# Properties predicted by machine learning for real and hypothetical materials (not calculations)

Zn0.1875Cd0.8125Se/In0.0625Al0.9375As0.5625Sb0.4375 interface on GaSb(001); ML-HSE06 with spin–orbit coupling (remark: this method failed a lab check); hole barrier from the first layer into the second -0.92 eV
In0.6875Ga0.3125As0.5P0.5/InP interface on CdS0.125Se0.875(110); ML-HSE06 with spin–orbit coupling (remark: this method failed a lab check); hole barrier from the first layer into the second 0.25 eV